amorphous Sc0.9Sr0.1O1.45 on InP by ML-r²SCAN with hybrid band edges (remark: a learned potential made the glass; this method failed a lab check) → conduction band offset (Sc0.9Sr0.1O1.45 relative to InP) 2.60 eV
amorphous NbNO5 on a gallium nitride substrate by ML-r²SCAN with hybrid band edges (remark: a learned potential made the glass; this method failed a lab check) → conduction band offset (NbNO5 relative to GaN) 1.04 eV
amorphous Sc0.8Hf0.2O1.6 on monolayer WS2 by ML-r²SCAN with hybrid band edges (remark: a learned potential made the glass; this method failed a lab check) → conduction band offset (Sc0.8Hf0.2O1.6 relative to WS2) 2.29 eV
amorphous Si0.8Be0.2O1.8 on a gallium nitride substrate by ML-r²SCAN with hybrid band edges (remark: a learned potential made the glass; this method failed a lab check) → conduction band offset (Si0.8Be0.2O1.8 relative to GaN) 4.10 eV
amorphous Nb0.7Si0.3O2.35 on monolayer MoSe2 by ML-r²SCAN with hybrid band edges (remark: a learned potential made the glass; this method failed a lab check) → conduction band offset (Nb0.7Si0.3O2.35 relative to MoSe2) 0.04 eV
amorphous Si0.8Y0.2O1.16N0.5 on a monolayer tungsten disulfide substrate by ML-r²SCAN with hybrid band edges (remark: a learned potential made the glass; this method failed a lab check) → conduction band offset (Si0.8Y0.2O1.16N0.5 relative to WS2) 2.15 eV
amorphous Ta0.7La0.3O1.6N0.4 on a 4H-SiC substrate by ML-r²SCAN with hybrid band edges (remark: a learned potential made the glass; this method failed a lab check) → conduction band offset (Ta0.7La0.3O1.6N0.4 relative to 4H-SiC) -0.07 eV
amorphous Ho2Ti2O7 on 4H-SiC by ML-r²SCAN with hybrid band edges (remark: a learned potential made the glass; this method failed a lab check; 4f levels left out) → conduction band offset (Ho2Ti2O7 relative to 4H-SiC) -0.19 eV
amorphous Ti0.7Ge0.3O2 on a gallium nitride substrate by ML-r²SCAN with hybrid band edges (remark: a learned potential made the glass; this method failed a lab check) → conduction band offset (Ti0.7Ge0.3O2 relative to GaN) 1.05 eV
amorphous Ge0.8Zr0.2O2 on a monolayer molybdenum diselenide substrate by ML-r²SCAN with hybrid band edges (remark: a learned potential made the glass; this method failed a lab check) → conduction band offset (Ge0.8Zr0.2O2 relative to MoSe2) 0.58 eV
amorphous Er0.6La0.4O1.67Nb0.42 on Ge7Sn by ML-r²SCAN with hybrid band edges (remark: a learned potential made the glass; this method failed a lab check; 4f levels left out) → conduction band offset (Er0.6La0.4O1.67Nb0.42 relative to Ge7Sn) 2.56 eV
amorphous Ta0.9Zr0.1O2.45 on GaN by ML-r²SCAN with hybrid band edges (remark: a learned potential made the glass; this method failed a lab check) → conduction band offset (Ta0.9Zr0.1O2.45 relative to GaN) 1.26 eV
amorphous Hf0.7Si0.3O1.45N0.36 on a silicon substrate by ML-r²SCAN with hybrid band edges (remark: a learned potential made the glass; this method failed a lab check) → conduction band offset (Hf0.7Si0.3O1.45N0.36 relative to Si) 1.42 eV
amorphous indium disilicate on a 4H-SiC substrate by ML-r²SCAN with hybrid band edges (remark: a learned potential made the glass; this method failed a lab check) → conduction band offset (In2Si2O7 relative to 4H-SiC) -0.76 eV
amorphous AlLuO3 on an indium arsenide substrate by ML-r²SCAN with hybrid band edges (remark: a learned potential made the glass; this method failed a lab check) → conduction band offset (AlLuO3 relative to InAs) 3.46 eV
amorphous La0.6Al0.4O0.91N0.39 on monolayer WSe2 by ML-r²SCAN with hybrid band edges (remark: a learned potential made the glass; this method failed a lab check) → conduction band offset (La0.6Al0.4O0.91N0.39 relative to WSe2) 2.23 eV
amorphous Al0.6Ho0.4O1.5 on a 4H-SiC substrate by ML-r²SCAN with hybrid band edges (remark: a learned potential made the glass; this method failed a lab check; 4f levels left out) → conduction band offset (Al0.6Ho0.4O1.5 relative to 4H-SiC) 0.75 eV
amorphous Sc0.6B0.4O1.5 on a germanium substrate by ML-r²SCAN with hybrid band edges (remark: a learned potential made the glass; this method failed a lab check) → conduction band offset (Sc0.6B0.4O1.5 relative to Ge) 3.23 eV
amorphous LaO1.29P0.14 on a Ge7Sn substrate by ML-r²SCAN with hybrid band edges (remark: a learned potential made the glass; this method failed a lab check) → conduction band offset (La1O1.29P0.14 relative to Ge7Sn) 2.78 eV
amorphous yttrium disilicate on an InGaAs2 substrate by ML-r²SCAN with hybrid band edges (remark: a learned potential made the glass; this method failed a lab check) → conduction band offset (Y2Si2O7 relative to InGaAs2) 3.53 eV
amorphous Ti0.9Al0.1O1.95 on a germanium substrate by ML-r²SCAN with hybrid band edges (remark: a learned potential made the glass; this method failed a lab check) → conduction band offset (Ti0.9Al0.1O1.95 relative to Ge) 1.15 eV
amorphous Al0.5Y0.5O1.29Si0.14 on a silicon substrate by ML-r²SCAN with hybrid band edges (remark: a learned potential made the glass; this method failed a lab check) → conduction band offset (Al0.5Y0.5O1.29Si0.14 relative to Si) 1.77 eV
amorphous Al0.8Si0.2O1.6 on GaN by ML-r²SCAN with hybrid band edges (remark: a learned potential made the glass; this method failed a lab check) → conduction band offset (Al0.8Si0.2O1.6 relative to GaN) 3.05 eV
amorphous La0.5Ti0.5O1.5N0.17 on a monolayer molybdenum disulfide substrate by ML-r²SCAN with hybrid band edges (remark: a learned potential made the glass; this method failed a lab check) → conduction band offset (La0.5Ti0.5O1.5N0.17 relative to MoS2) 2.53 eV
amorphous Al1O0.91N0.39 on GaN by ML-r²SCAN with hybrid band edges (remark: a learned potential made the glass; this method failed a lab check) → conduction band offset (Al1O0.91N0.39 relative to GaN) 1.99 eV
amorphous Ca0.7Al0.3O1.15 on a gallium nitride substrate by ML-r²SCAN with hybrid band edges (remark: a learned potential made the glass; this method failed a lab check) → conduction band offset (Ca0.7Al0.3O1.15 relative to GaN) 1.54 eV
amorphous Ta0.9In0.1O2.4 on a 4H-SiC substrate by ML-r²SCAN with hybrid band edges (remark: a learned potential made the glass; this method failed a lab check) → conduction band offset (Ta0.9In0.1O2.4 relative to 4H-SiC) 0.28 eV
amorphous Sc0.8Ti0.2O1.6 on a monolayer tungsten diselenide substrate by ML-r²SCAN with hybrid band edges (remark: a learned potential made the glass; this method failed a lab check) → conduction band offset (Sc0.8Ti0.2O1.6 relative to WSe2) 1.40 eV
amorphous BO0.91N0.39 on a monolayer tungsten disulfide substrate by ML-r²SCAN with hybrid band edges (remark: a learned potential made the glass; this method failed a lab check) → conduction band offset (B1O0.91N0.39 relative to WS2) 2.88 eV
amorphous Y0.9Zr0.1O1.55 on a SiGe substrate by ML-r²SCAN with hybrid band edges (remark: a learned potential made the glass; this method failed a lab check) → conduction band offset (Y0.9Zr0.1O1.55 relative to SiGe) 1.95 eV
amorphous Ga0.7Ti0.3O1.65 on a monolayer tungsten diselenide substrate by ML-r²SCAN with hybrid band edges (remark: a learned potential made the glass; this method failed a lab check) → conduction band offset (Ga0.7Ti0.3O1.65 relative to WSe2) 0.20 eV
amorphous Dy0.9Si0.1O1.55 on a gallium nitride substrate by ML-r²SCAN with hybrid band edges (remark: a learned potential made the glass; this method failed a lab check; 4f levels left out) → conduction band offset (Dy0.9Si0.1O1.55 relative to GaN) 1.62 eV